* NbAg$_{3}$O$_{2}$S$_{2}$ [#35], S-site P: ML-HSE (remark: further charges may be stable) trap level E$_{t}$ − E$_{v}$ (0/+) 0.19 eV